ML estimates (not first-principles results).

WGaLaO₆ (P3̄1c); ML-r²SCAN; rigidity modulus 54 GPa
SnNi₂In (R3̄m); ML-r²SCAN; rigidity modulus 52 GPa
Mo₂In₂Mn₆C₃ (P4/mmm); ML-r²SCAN; rigidity modulus 79 GPa
Ga₂ZnRu₂ (P4/mbm); ML-r²SCAN; rigidity modulus 82 GPa
BeBa₅Te₂S₁₂ (I4₁/a); ML-r2SCAN+rVV10; rigidity modulus 20.4 GPa
Zr₂HfN₃ (Immm); ML-r2SCAN+rVV10; rigidity modulus 168 GPa
IrCa₂PN (P4/mmm); ML-r²SCAN; rigidity modulus 53 GPa
CoMgSbAs (C2/m); ML-r²SCAN; rigidity modulus 35.9 GPa
BaRh2AgSn (I4mm); ML-r²SCAN; rigidity modulus 27.6 GPa
TaYCa₂O₆ (P2₁/m); ML-r²SCAN; rigidity modulus 83 GPa
RbHfAsSe (P-4m2); ML-r²SCAN; rigidity modulus 20.4 GPa
FeIr₃O (Pm3̄m); ML-r²SCAN; rigidity modulus 117 GPa